crystal  theory  interlayer distance at the interface [Å]
Rh(111)/MoC(10−10) (tungsten carbide type) interface  ML-r2SCAN+rVV10  1.67
Pt(001)/LaAlO<sub>3</sub>(11−20) (rhombohedral perovskite type) interface  ML-r2SCAN+rVV10  1.86
Os(0001)/HfSi<sub>2</sub>(101) (C49 type) interface  ML-r2SCAN+rVV10  1.81
Al3Sc(111) on MoSi2(001) (molybdenum disilicide structure)  ML-r2SCAN+rVV10  2.08
Ni(111)/MgWO<sub>4</sub>(010) (wolframite type) interface  ML-r2SCAN+rVV10  2.05
Al(001)/LaScO<sub>3</sub>(010) (orthorhombic perovskite type) interface  ML-r2SCAN+rVV10  1.71
Os(0001)/B-ended HfB<sub>2</sub>(0001) (aluminium diboride type) interface  ML-r2SCAN+rVV10  1.94
Co(0001)/TaSi<sub>2</sub>(11−21) (C40 type) interface  ML-r2SCAN+rVV10  1.82
Os(0001)/CoSi<sub>2</sub>(111) (fluorite type) interface  ML-r2SCAN+rVV10  1.96
Cu(001) on Al-ended Nb2AlC(0001) (211 MAX structure)  ML-r2SCAN+rVV10  1.94
Zn(0001)/AlF<sub>3</sub>(01−12) (rhombohedral trifluoride type) interface  ML-r2SCAN+rVV10  2.55
Pb(001)/Si<sub>3</sub>N<sub>4</sub>(0001) (α-silicon nitride structure) interface  ML-r2SCAN+rVV10  2.23